Na2K2Ti4O11 in P-1, triclinic, (010)-oriented surface, from the bulk band edges by ML-HSE06 hybrid DFT => ionization energy 5.48 eV
CaNi2P4 in Fddd, orthorhombic by ML-r2SCAN meta-GGA => mean linear thermal expansion at 300 K 11.1 ppm/K
Mn2PbAs2 in I4/mmm, tetragonal, manganese–lead anti-site defect pair, charge: 0 by ML-r2SCAN meta-GGA => energy to exchange two nearby atoms 2.04 eV
MnCrO4 in P-1, triclinic, (11-1)-oriented surface, from the bulk band edges by ML-HSE06 hybrid DFT => ionization energy 7.41 eV
LaY7Se4F16 in C2/m, monoclinic by ML-r2SCAN meta-GGA => bulk modulus 99 GPa
KNaZnO2 in C2/m by ML-r2SCAN meta-GGA => electron effective mass 0.37 electron masses
SiNbO4 in P-1 by ML-r2SCAN meta-GGA => formation energy -2.82 eV per atom
Na3PS4 in Pmn21, orthorhombic, (010)-oriented surface, from the bulk band edges by ML-HSE06 hybrid DFT => ionization energy 5.69 eV